Output of a DFT surrogate (not first-principles results)

| compound | space group | method | hole density of states mass [m_e] |
|---|---|---|---|
| S22H26CuF6Se6O2Si | P-1 | ML-r2SCAN+rVV10 | 6 |
| KCaYBr6 | P-31c | ML-r2SCAN+rVV10 | 8 |
| Cr3RuO6 | C2 | ML-r²SCAN | 6 |
| Be2V(PO4)2 | P21/c | ML-r2SCAN+U | 31 |
| InH4 | P21/c | ML-r2SCAN+U+rVV10 | 2.3 |
| Cs3NaAg2H6 | P-3m1 | ML-r²SCAN | 2.3 |
| C4H8HgF4MoN2O4 | P3221 | ML-r2SCAN+rVV10 | 6 |
| SrGeVO5 | C2/c | ML-r2SCAN+U | 8 |
| TlAgNa2Br4 | I222 | ML-r2SCAN+rVV10 | 2.4 |
| Ba3P2S8 | R-3m | ML-r2SCAN+rVV10 | 2.0 |
| ICl | Cmcm | ML-r2SCAN+rVV10 | 2.9 |
| Na2Ca6Tc2H2CN10 | I-4 | ML-r²SCAN | 12 |